bilayer Ta2NiSe6 was studied in ML-r2SCAN+rVV10 (remark: this method failed a lab check), where its work of adhesion (W_ad) equals 0.336 J m⁻².
RuOCl2 (space group Immm) was studied in ML-hybrid DFT (HSE06), where its predicted band gap equals 1.46 eV.
Within ML-r2SCAN+rVV10, zirconia(0001) (space group R-3m) is found to have an ionisation energy of 8.02 eV.
Within ML-hybrid DFT (HSE06), a substitutional lanthanum impurity at the silver site (La_Ag) in 2H delafossite silver aluminate (remark: further charges may be stable) is found to have an E(0/+1) - E_VBM of 2.60 eV.
Within ML-r2SCAN+rVV10, LaGeS3(110) (space group P21/c) is found to have a surface formation energy of 0.60 J m⁻².
Within ML-DFT (r2SCAN), aluminum titanate (space group Pnma) (temperature: 300) is found to have a lattice contribution to the thermal conductivity at 300 K (directional average, single isotope per element, r2SCAN + BTE) of 12.2 W m⁻¹ K⁻¹.
Within ML-DFT (r2SCAN), ScSeCl (space group Pmmn) is found to have a r2SCAN high-frequency relative permittivity of 5.54.
MgGa6Ag2 (space group P42/mnm) was studied in ML-DFT (r2SCAN), where its ħω_p equals 6.67 eV.